CuAuGeSe3 (No. 33) was studied in ML-r²SCAN+rVV10, where its formation energy with SOC equals -0.2 eV/atom.
Within ML-r²SCAN+U+rVV10, Na3O3VI8 (R-3m) is found to have a formation energy with SOC of -1.1 eV/atom.